| Formula | Symmetry | System | Theory | Remark | Result |
|---|---|---|---|---|---|
| Pbcn W2C(010) on F-43m YPtSb(110) | - | - | ML-r2SCAN+rVV10 | this method failed a lab check | work of separation 2.97 J/m2 |
| film of PdZn on Ge (111) | - | - | ML-r²SCAN | - | interface energy 0.71 J/m2 |
| Al3CuZn | I4mm, no. 107 | - | ML-r²SCAN | - | Drude plasma energy ħΩ_p 7.61 eV |
| MgPSe | Pca2_1, no. 29 | - | ML-r²SCAN | - | effective mass of holes 1.17 m₀ |
| non-crystalline S0.53Te0.27Sb0.2 | - | - | an ML model of a learned potential | - | ρ_mass 4.27 g/cm^3 |
| Y6Pd23 | Fm-3m | (100) surface | ML-RPBE | - | adsorption energy of atomic nitrogen at the GGA-RPBE level 0.29 eV |
| AlV6TeAsPt6 | P4/mmm, no. 123 | - | ML-r²SCAN | - | resistivity ρ at 300 K 38.2 micro-ohm cm |
| Sn5K3Cl3F10 | Cmcm, no. 63 | - | ML-HSE | - | estimated band gap Eg 4.07 eV |
| Tl3Sn on amorphous ZrO2 with 7 O/nm² between them | - | - | ML-r²SCAN | a learned potential made the glass | ideal work of separation with unrelaxed surfaces 2.68 J/m2 |
| WAg2CaS4(112) surface | P1, no. 1 | - | ML-r²SCAN | - | surface energy per unit area 0.33 J/m2 |
| MgV2O6 | C2/c | at 300 K | ML-r²SCAN | - | lattice thermal conductivity without isotope scattering 3.3 W m⁻¹ K⁻¹ |
| Al3PdNi2 | P4/mmm, no. 123 | - | ML-r²SCAN | - | E_f -0.73 eV atom⁻¹ |
| non-crystalline Ni0.62Si0.18N0.16H0.04 (ρ = 2.509 g/cm³) | - | - | ML-r2SCAN+rVV10 | a learned potential made the glass | formation energy E_f -0.07 eV atom⁻¹ |
| interface of In0.1875Al0.8125As with GaAs, (110) orientation, at the in-plane lattice constant of Ge | - | - | ML-HSE06 + spin-orbit coupling | this method failed a lab check | conduction band offset of the second layer with respect to the first layer -0.08 eV |
| Pd3Cu4V4BaO24 | P4_2, no. 77 | - | ML-r2SCAN+rVV10 | - | E_f -1.43 eV atom⁻¹ |
| P-4m2 CdZnTe2(001) [zincblende (100)] on Fm-3m BaO(100), fit 2 | - | - | ML-r2SCAN+rVV10 with HSE06 band edges | - | valence band offset of the film with respect to the substrate 1.23 eV |
| ScLaO3 | Pnma, no. 62 | In replacing La | ML-r2SCAN with HSE06 band edges | further charges may be stable | (0/-) charge transition level above the VBM 4.38 eV |
| MoWS4 | Amm2, no. 38 | Ag replacing S | ML-r2SCAN+rVV10 with HSE06 band edges | further charges may be stable | (0/-) charge transition level above the VBM 0.70 eV |
| UNaO4Cl2 | C2, no. 5 | - | ML-r2SCAN+rVV10 | - | CBM effective mass 21.5 m₀ |
| Dy2S3(10-14) surface | R-3c, no. 167 | - | ML-r2SCAN+rVV10 | 4f levels left out | ionization potential 5.96 eV |
| RbW2O2Br6 in bilayer form | - | - | ML-r2SCAN+rVV10 | this method failed a lab check | work of separation 0.240 J/m2 |
| film of Rh on ZnS (110) | - | - | ML-r²SCAN | - | interface energy 1.24 J/m2 |
| Sn(100) on Ta2O5(110) (B-type pentoxide structure) | - | - | ML-r2SCAN+rVV10 with HSE06 band edges | - | electron barrier height 1.68 eV |
| LiBr·2H2O | P2_1/c, no. 14 | - | ML-r2SCAN and r2SCAN+rVV10 | - | optical permittivity ε_opt 2.42 |
| TiSnBa2O6(010) surface | Pmc2_1, no. 26 | - | ML-r²SCAN | - | ionization potential 6.11 eV |
| BeAl2HfN4 | Pc | Al migration by the vacancy mechanism, charge: 2, path: the easiest | ML-HSE06 on a learned potential's paths | - | migration energy 1.97 eV |
| CdCu2GeS4 | Pmn2_1, no. 31 | Li replacing Cd | ML-HSE | further charges may be stable | (0/-) charge transition level above the VBM 0.08 eV |
| Ga2GeO5 | Cmcm, no. 63 | Al replacing Ge | ML-r2SCAN with HSE06 band edges | further charges may be stable | (0/-) charge transition level above the VBM 1.40 eV |
| Ag7Co | P-6m2, no. 187 | neutral Ag monovacancy, Ag-rich | ML-r²SCAN | - | E_f 0.65 eV |
| high cristobalite (SiO2) | - | neutral Si monovacancy, Si-rich | ML-r²SCAN | - | E_f 15.16 eV |
| Be2MgTe3 | Cc, no. 9 | Te monovacancy, in the growth that favours it most | ML-r2SCAN+rVV10 with HSE06 band edges | further charges may be stable | formation energy (EF = Eg/2) 3.05 eV |
| Au4Rh2In3Zn6Ca12(01-14) surface | P3m1, no. 156 | - | ML-RPBE | - | adsorption energy of atomic hydrogen at the GGA-RPBE level -0.45 eV |